ML estimates for known or invented materials:

When SrMg₄Cu₂N₄ in P4/ncc, tetragonal is calculated with ML-r2SCAN, the shear modulus is 53 GPa.
We ran ML-r2SCAN on Zr₅Mo₃N₇ in Pm3̄m, cubic and found that its shear modulus is 141 GPa.
When SmNiBP in P4/nmm, tetragonal is calculated with ML-r2SCAN, the shear modulus is 78 GPa.
When Ba₂YNiPt₂Sn₃ in Amm2, orthorhombic is calculated with ML-r2SCAN, the shear modulus is 31 GPa.
We ran ML-r2SCAN on MgZr₃Zn₂Ag₆Ir₂ in Pmma, orthorhombic and found that its shear modulus is 40 GPa.
We ran ML-r2SCAN+rVV10 on Dy₄HgSe₂ in R3̄m, rhombohedral and found that its shear modulus is 32 GPa.
When MgTiB in Cmcm, orthorhombic is calculated with ML-PBEsol, the shear modulus is 69 GPa.
When MgPo in Fm3̄m, cubic is calculated with ML-r2SCAN+rVV10, the shear modulus is 28 GPa.
We ran ML-r2SCAN+rVV10 on Pd₇AuAs₂ in P6̄2m, hexagonal and found that its shear modulus is 37 GPa.
When BeZn2S3 in Imm2 is calculated with ML-r2SCAN+rVV10, the shear modulus is 44 GPa.
We ran ML-r2SCAN+rVV10 on C₁₄H₁₂BClN₂O₂ in C2/m, monoclinic and found that its shear modulus is 6 GPa.
We ran ML-r2SCAN+rVV10 on Mn2HfS4 in Pmmm and found that its shear modulus is 36 GPa.